monoclinic Ti₁₇O₂₄N₆ [C2] by ML-r²SCAN+U (remark: without LO-TO splitting) -> ω_max(Γ) 874 cm^-1
Zr2Cu3Mo9Au6 [P-421m] by ML-r²SCAN (remark: without LO-TO splitting) -> ω_max(Γ) 274 cm^-1
YLu₀.₇₅Ga₀.₂₅O₃–PbHfO₃ heterointerface (substrate: LSAT(001)) by an ML model of a dielectric-dependent hybrid with spin–orbit coupling (remark: this method failed a lab check) -> VBM of YGa₀.₂₅Lu₀.₇₅O₃ relative to PbHfO₃ -0.33 eV
Np2Cr2C3 [C2/m], (11-3) surface by ML-r²SCAN -> surface energy 1.75 J m⁻²